{"formula": "Ag2 Pd8 Sc1", "sg": "C2/m, No. 12", "xc": "ML-r2SCAN", "K0 [GPa]": 158}
{"formula": "melt-quenched amorphous BaO–Al2O3–SiO2 (70 mol% BaO, 11.1 mol% Al2O3, 18.9 mol% SiO2)", "xc": "ML-r2SCAN with HSE06's shift", "remark": "a learned potential made the glass; this method failed a lab check", "estimated Tauc bandgap Eg [eV]": 4.77}
{"formula": "amorphous Hf55Sb38B7 oxynitride with 19% N", "xc": "ML-r2SCAN with HSE06's shift", "remark": "a learned potential made the glass; this method failed a lab check", "estimated Tauc bandgap Eg [eV]": 3.44}
{"formula": "K2 Pt1 Te2", "sg": "Immm, No. 71", "xc": "ML-r2SCAN and r2SCAN+rVV10", "ion-clamped dielectric constant": 6.54}
{"formula": "As4 Na2 Sn1 Zn3", "sg": "Cm, No. 8", "xc": "ML-r2SCAN", "estimated band gap [eV]": 0.00}
{"formula": "O4 Si3", "sg": "C222, No. 21", "case": "point defect O_Si, in the growth limit that most favours this defect", "xc": "ML-r2SCAN with HSE06 band edges", "remark": "further charges may be stable", "formation energy for EF in the middle of the band gap [eV]": 4.60}
{"formula": "4H SiC(11-20)/TiO2(100) (P4_2/mnm) heterojunction", "xc": "ML-r2SCAN+rVV10 with HSE06 band edges", "valence band discontinuity ΔEv (positive if higher in SiC) [eV]": 1.58}
{"formula": "Sb1 Te6 Tl2 Y1 Zn2", "sg": "Cmc2_1, No. 36", "xc": "ML-r2SCAN and r2SCAN+rVV10", "static dielectric constant ε0": 30.5}